Estimates for ideal, clean interfaces

* cubic SrCl2 (111) on top of cubic InAs (111)A: ML-r2SCAN+rVV10 work of separation 0.25 J/m2